Surrogate-model predictions

According to ML-HSE06, the O interstitial in the first coordination shell of the Al_Hf substitutional defect in monoclinic HfO2 (P21/c) has a binding energy when E_F lies at the host's own trapped hole's level of 0.87 eV.
According to ML-predicted HSE06, the Sb-on-Si substitution and Ag substituting for Si side by side in diamond cubic Si has a fixed-charge binding energy (q = 0) of 0.76 eV.